# Predictions of a model fitted to DFT for real and hypothetical materials (not simulated directly)

ML-DFT-r2SCAN run on amorphous SiO2/HfO2 with an oxide layer of 50% Ta and 50% Sn (remark: a learned potential made the glass; this method failed a lab check; the HfO2 is largely crystalline) finished: threshold shift = -0.164 V
an ML model of the study of a defect (r2SCAN, against HSE06's band edges) run on ZnHgSi2As4 (space group I-4), interstitial P (remark: further charges may be stable) finished: defect's formation energy in mid-gap, under the growth that favours it = 2.88 eV
ML-DFT-r2SCAN run on Zr₄AsTe₇ (space group P-4m2) finished: bulk modulus = 57 GPa
ML-r2SCAN+rVV10 run on ZnO₂Cl₂ (space group C2/m) finished: mean electron effective mass = 10.9 m_e
ML-r2SCAN+U and HSE06 run on NiSeO4·H2O (space group C2/c) finished: electronic permittivity = 2.93
ML-r2SCAN+rVV10 run on a-(Sc₂O₃)₀.₃₇(MgO)₀.₆₃ (remark: a learned potential made the glass) finished: density = 3.50 g/cm³
ML-r2SCAN+rVV10 with HSE06 band edges run on Ca₉H₂PbCl₁₈ (space group R3), O_H (remark: further charges may be stable) finished: transition level above valence band (0/-1) = 2.11 eV
ML-DFT-r2SCAN run on mercury tin fluoride HgSn₂F₇ (space group Cmmm) finished: estimated band gap = 0.00 eV
ML-r2SCAN+rVV10 run on a-(Nb₂O₅)₀.₇₈₆(SiO₂)₀.₂₁₄ (remark: a learned potential made the glass) finished: formation energy = -2.85 eV/atom
ML-r2SCAN and PBEsol+U run on Cu₂CoGeSe₂S₂ (space group P2₁/m) finished: electronic permittivity = 15.1
ML-DFT-HSE06 run on V₂B₂O₅ (space group Pna2₁) finished: estimated band gap = 3.55 eV
an ML model of a learned potential run on amorphous As24Ge3Te66Se7 finished: density = 5.41 g/cm³
an ML model of a dielectric-dependent hybrid+SOC run on β-Al₁.₂₅In₀.₅Ga₀.₂₅O₃/β-AlIn₀.₂₅Ga₀.₇₅O₃ grown on β-Ga₂O₃(010) (remark: this method failed a lab check) finished: electron barrier from the first layer into the second = 0.23 eV
ML-r2SCAN with HSE06's shift run on a-P₁₂Te₆₁S₂₇ (at.%) (remark: a learned potential made the glass; this method failed a lab check) finished: estimated Tauc gap = 0.65 eV
ML-DFT-r2SCAN run on Mn (space group P4132), dilute Co solute finished: heat of solution from its element = -0.22 eV
ML-DFT-r2SCAN run on Zr₃Hf/a-Al₂O₃ stack, interfacial oxygen 7 nm⁻² (remark: a learned potential made the glass; this method failed a lab check) finished: effective work function = 3.50 eV